These calculated values have been blurred a little, so none is exact

monoclinic HfO2, interstitial In (In_i) diffusion, +3 charge state / approximate DFT-r2SCAN / migration barrier (within the (-1 0 2) plane) 2.3 eV
wurtzite GaN, B_Ga-C_Ga / approximate DFT-HSE06 / binding energy (positive if they attract) (B_Ga(0) + C_Ga(+1) → B_Ga–C_Ga(+1)) 0.69 eV
3C-SiC, Si-vacancy-assisted migration of Si-site Sb, neutral, unpaired electrons: 1 / approximate DFT-r2SCAN / migration barrier (in all three dimensions) 4.63 eV
α-Al2O3 [R-3c], C on Al's site next to a vacancy of Al / approximate DFT-HSE06 (remark: C_Al–v_Al(-4) may not be converged; C_Al–v_Al(-5) may not be converged) / transition level above valence band (-4/-5) 6.6 eV
quartz (SiO2) [P3221, trigonal], B_Si-Li_i / approximate DFT-HSE06 / transition level above valence band (+1/0) 0.56 eV
w-AlN, Hf_Al-Ti_Al / approximate DFT-HSE06 / binding energy (positive if they attract) (Hf_Al(0) + Ti_Al(-1) → Hf_Al–Ti_Al(-1)) 1.03 eV